Estimates, from a fitted model

# ML-estimated hardness [GPa]; ML-estimated formation enthalpy [eV atom⁻¹]
In4SiMo3C7 is 11.3 0.18
CaPrCuO3 is 5.5 -2.75
Pt0.75Rh0.25 is 0.79 0.01
Cd3Sn2F10 is 1.66 -2.35
Ni2B4Mo is 14.6 -0.37
Ni13Pb9 is 3.80 -0.02
Nb3NiB6 is 25.9 -0.72
Ti2.9Hf0.1GeC2 is 2.78 -0.91